Surrogate-model predictions

CuAu-type GaInAs2, pair made of a Hf-on-Ga substitution and the As self-interstitial, ordered alloy structure by estimated DFT-HSE06 -> complex binding energy (Hf_Ga (q = +1) + As_i (q = +1) + 2 e⁻ -> (Hf_Ga-As_i) (q = 0), positive if bound) 0.31 eV
3C-SiC in F-43m, interstitial Na next to interstitial Na by surrogate DFT-HSE06 -> complex binding energy (neutral defects, positive if bound) -0.33 eV
polar orthorhombic HfO2, V_O-mediated P_O diffusion, +1 charge state by surrogate DFT-r2SCAN -> migration barrier 1.72 eV
diamond cubic Si, pair made of Ge on a lattice site and Pd on a lattice site by ML-DFT-HSE06 -> complex binding energy (neutral defects, positive if bound) 0.1 eV
zinc-blende InP in F-43m, Zn on In's site next to interstitial Li by surrogate DFT-HSE06 -> complex binding energy (neutral defects, positive if bound) 1.79 eV
2H-MoS2, pair made of a W-on-Mo substitution and an interstitial Fe atom by surrogate DFT-HSE06 (remark: shallow levels aren't counted) -> (+1/+2) charge transition level above the VBM 0.37 eV
wurtzite AlN in P63mc, interstitial Fe next to interstitial Na by ML-estimated DFT-HSE06 -> complex binding energy (Fe_i (q = 0) + Na_i (q = -1) -> (Fe_i-Na_i) (q = -1), positive if bound) 0.81 eV
zinc-blende SiGe, pair made of a N-on-Si substitution and a Ta-on-Ge substitution, ordered alloy structure by ML-predicted DFT-HSE06 -> complex binding energy (N_Si (q = -1) + Ta_Ge (q = +1) -> (N_Si-Ta_Ge) (q = 0), positive if bound) 1.4 eV
tetragonal TiSrO3 in I4/mcm, no. 140, pair made of a Hf-on-Ti substitution and an I-on-O substitution by surrogate DFT-HSE06 -> complex binding energy (Hf_Ti (q = 0) + I_O (q = +3) + h⁺ -> (Hf_Ti-I_O) (q = +4), positive if bound) 0.05 eV
α-quartz SiO2 in P3221, As on Si's site next to Cu on Si's site by surrogate DFT-HSE06 -> complex binding energy (As_Si (q = +1) + Cu_Si (q = -1) -> (As_Si-Cu_Si) (q = 0), positive if bound) 1.63 eV
Cu2O in Pn-3m, no. 224, pair made of a Ca-on-Cu substitution and a Ta-on-Cu substitution by surrogate DFT-HSE06 -> complex binding energy (Ca_Cu (q = -1) + Ta_Cu (q = +1) -> (Ca_Cu-Ta_Cu) (q = 0), positive if bound) 0.93 eV
ZnO in P63mc, Mo migration by the interstitial mechanism, wurtzite, charge 0 by estimated DFT-HSE06 -> migration barrier 1.14 eV
rhombohedral AlLaO3, pair made of a F-on-O substitution and a Sn-on-Al substitution by estimated DFT-HSE06 (remark: shallow levels aren't counted) -> (-1/0) charge transition level below the CBM 0.03 eV
ZrSiO4 in I41/amd, B on Zr's site next to interstitial H by ML-predicted DFT-HSE06 -> complex binding energy (B_Zr (q = -1) + H_i (q = -1) -> (B_Zr-H_i) (q = -2), positive if bound) 0.84 eV
monoclinic ZrO2 in P21/c, Hf on Zr's site next to interstitial Fe by ML-predicted DFT-HSE06 (remark: shallow levels aren't counted) -> (-1/0) charge transition level above the VBM 5.02 eV
BN in F-43m, Re migration by the interstitial mechanism, zinc-blende, charge +1 by surrogate DFT-HSE06 -> migration barrier 2.16 eV
cubic diamond (C), pair made of an interstitial H atom and an interstitial N atom by ML-DFT-HSE06 -> complex binding energy (H_i (q = 0) + N_i (q = 0) -> (H_i-N_i) (q = 0), positive if bound) 3.65 eV
wurtzite GaN in P63mc, no. 186, pair made of a Sc-on-Ga substitution and an interstitial Cr atom by ML-predicted DFT-HSE06 (remark: shallow levels aren't counted) -> (+1/+2) charge transition level above the VBM 1.65 eV
B3 AlAs, pair made of an interstitial Ni atom and an interstitial vanadium atom by estimated DFT-HSE06 -> complex binding energy (neutral defects, positive if bound) 0.43 eV
ZrHfO4 in Pc, no. 7, pair made of a Be-on-Zr substitution and the Zr vacancy, ordered alloy structure by estimated DFT-HSE06 -> complex binding energy (Be_Zr (q = -2) + V_Zr (q = -1) -> (Be_Zr-V_Zr) (q = -3), positive if bound) 0.74 eV
anatase TiO2, pair made of a Hf-on-Ti substitution and an interstitial Na atom by ML-predicted DFT-HSE06 -> complex binding energy (E_F at midgap, positive if bound) -0.07 eV
ZnGaInO4 in P2/m, no. 10, pair made of a Re-on-Zn substitution and an interstitial Be atom, ordered alloy structure by ML-estimated DFT-HSE06 -> complex binding energy (neutral defects, positive if bound) -0.14 eV
cubic GaAs, pair made of an interstitial O atom and an interstitial vanadium atom by estimated DFT-HSE06 (remark: shallow levels aren't counted) -> (0/+1) charge transition level above the VBM 1.24 eV
α-Al2O3 in R-3c, Cl on O's site next to I on O's site by ML-estimated DFT-HSE06 (remark: shallow levels aren't counted) -> (+2/+3) charge transition level above the VBM 0.41 eV